Approximate values from a learned model for possibly hypothetical materials (not first-principles results).

We ran ML-r²SCAN on amorphous Ta39Zr32Ti29 oxide (remark: a learned potential made the glass) and found that its zero-frequency dielectric constant is 22.7.